Estimates from a network trained on simulations for known or invented materials (not first-principles results)

NbLi₃Se₄(110) slab (Pna2₁) by ML-r2SCAN meta-GGA → E_surf 0.2 J m-2
Ga₂Y₃Li(101̄4) slab (P3̄m1) by ML-r2SCAN meta-GGA → E_surf 1.2 J m-2
C9H25IN3NaO (C2/m), (010) surface by ML-r2SCAN+rVV10 → E_surf 0.2 J m-2
In₂BeC₂(102) slab (I4̄2d) by ML-DFT (PBEsol) → E_surf 1.2 J m-2
ZrMg₃Hf₂Tm₂(120) slab (P4₂/n) by ML-DFT (PBEsol) → E_surf 1.3 J m-2
YCo₇Si₇Ni₇C(001) slab (Pmm2) by ML-r2SCAN meta-GGA → E_surf 2.1 J m-2
PbAu₇(114) slab (I4/mmm) by ML-r2SCAN meta-GGA → E_surf 0.7 J m-2
LuCd₂AsO₆(110) slab (Fm3̄m) by ML-r2SCAN meta-GGA → E_surf 1.3 J m-2
RbTeSe₃(100) slab (P2₁/c) by ML-r2SCAN+rVV10 → E_surf 0.2 J m-2
Sr4GaTaO8 (Cmmm), (010) surface by ML-r2SCAN meta-GGA → E_surf 0.8 J m-2
Ti₆ThN₂(101) slab (I4/mmm) by ML-r2SCAN meta-GGA → E_surf 2.1 J m-2
BiSnNaN₄(110) slab (P4₁22) by ML-r2SCAN meta-GGA → E_surf 0.6 J m-2